Output of a DFT surrogate for materials that may not exist (not simulated directly):

When Ca4MgSe5 in R-3m, rhombohedral is calculated with ML-r²SCAN and r²SCAN+rVV10, the ε∞ is 5.3.